# Values estimated by a neural network for real and hypothetical materials

At the ML-r²SCAN level, Hf4Zr2In2B5 (I-43m) shows a transverse sound speed of 3.3 km/s. At the ML-r²SCAN level, Ta₂Nb₂Cu₂Ni₈B₅ (P4₂/mcm) shows a transverse sound speed of 3.5 km/s. At the ML-r²SCAN level, Ca₂AuGa₃ (Pmm2) shows a transverse sound speed of 2.4 km/s. According to ML-r²SCAN, LaAg₂SnTc (I4mm) has a transverse sound speed of 1.7 km/s. According to ML-r²SCAN, SrIn₂(P₂O₇)₂ (C2/c) has a transverse sound speed of 3.2 km/s. According to ML-r2SCAN+rVV10, Cu3InBi2 (Cmcm) has a transverse sound speed of 1.7 km/s. According to ML-r²SCAN, TaZrSe3 (R-3) has a transverse sound speed of 2.4 km/s. According to ML-r²SCAN, Ba2ZrTi7Be14Ir8 (Pmc21) has a transverse sound speed of 2.6 km/s.